Machine-learning estimates, not calculations

Formula  Functional  Remark  Interfacial work of separation [J/m^2]
I4/mcm Mo5Si3(100)/I4/mmm Ba2PbO4(001)  ML-r²SCAN+rVV10  this method failed a lab check: work of separation  3.1
P2_1/m HfTe3(001)/I4/mmm MoSi2(110)  ML-r²SCAN+rVV10  -  1.19
LaScO3(001) with a Mg(0001) overlayer  ML-r²SCAN+rVV10  this method failed a lab check: a work of adhesion's change between two substrates  1.05
Fm-3m Au(100)/F-43m CdSe(100)  ML-r²SCAN+rVV10  this method failed a lab check: work of separation  0.98
Fm-3m Co(100)/Fm-3m TiC(100)  ML-r²SCAN+rVV10  -  3.38
I4_1/amd YSi2(103)/R-3m Ti5Al2C3(0001)  ML-r²SCAN+rVV10  -  3.6
Cmcm BaPd(010)/Fddd RuGa2(010)  ML-r²SCAN+rVV10  this method failed a lab check: work of separation  1.73
Cmcm YGe3(010)/R-3m NaInSe2(10-14)  ML-r²SCAN+rVV10  this method failed a lab check: work of separation  1.57
P4_2/mnm MoO2(001)/Im-3m Cr(110)  ML-r²SCAN+rVV10  -  2.98
P4/mmm SrNb4O6(001)/P-3m1 MgBe2N2(10-11)  ML-r²SCAN+rVV10  this method failed a lab check: work of separation  1.14
CuZn(110) on Ta2C(0001) (anti-CdI2 structure)  ML-r²SCAN+rVV10  this method has passed no lab check, and failed one on pairs that react  4.08
P2_1/m ZrTe3(001)/P6/mmm ScB2(11-20)  ML-r²SCAN+rVV10  -  1.15